Machine-learning estimates, not calculations

Compound & Theory & Interfacial work of separation [J m⁻²] \\
\hline
cubic V3Si(100) on an orthorhombic CaTi2O4(001) substrate & ML-r2SCAN+rVV10 & 3.01 \\